Estimates, from a fitted model

Columns: ML-estimated thermal conductivity k [W/(cm K)]; ML-estimated Debye temperature [kelvin]; ML-estimated melting temperature [K]; ML-estimated compression modulus [GPa]
AgCsI₂ is 0.00262, 99, 702, 13.6
YLaB2O6 is 0.0349, 510, 1894, 137
GaFeCo₂AsO₃ is 0.0488, 380, 1457, 129
Zr2PtAl3 is 0.150, 410, 2071, 148
HgAg₃La₃S₇ is 0.0054, 230, 1350, 60
Ca₁.₀₀₈Mg₀.₉₈₄Fe₀.₀₀₅Mn₀.₀₀₃C₂O₅.₉₂Se₀.₀₈ is 0.052, 560, 1278, 97
AgNdTe₂ (P2₁/c, monoclinic) is 0.0086, 190, 1416, 47.2
HgLa₂Te₄ is 0.0069, 160, 1423, 42.2
NaBr₀.₈₅I₀.₁₅ is 0.0146, 200, 976, 19.8
Al₀.₉₆AgTe₁.₈S₀.₂ is 0.0066, 190, 1100, 46.1
Ca₂Ba₂P₂O is 0.0118, 290, 1692, 53
As₄Pb₉Se₁₅ (R3m, rhombohedral) is 0.0053, 160, 885, 35.7
Sb5Se4 is 0.0089, 190, 869, 43.1
SrH₄NFO₅ is 0.0096, 320, 603, 30.6
Al₀.₈₃Ga₀.₁₇N is 0.242, 860, 2460, 204
CuCr₀.₉₇Sn₁.₀₃S₄ is 0.0128, 300, 1210, 78
As₂Ga is 0.054, 280, 1054, 53
Cd2Sn is 0.378, 180, 522, 45.9
Sr₀.₉Hg₀.₁Cl₂ is 0.0110, 220, 1025, 35.0
CoLaTeO (P4/nmm, tetragonal) is 0.0265, 220, 1647, 63
ZnLiCsO₂ is 0.0187, 310, 1264, 56
erbium aluminate is 0.067, 600, 2190, 211
CaNiC₂O₆ is 0.0492, 560, 1444, 104
ZnBeSi₂Sb₄ is 0.162, 310, 1083, 62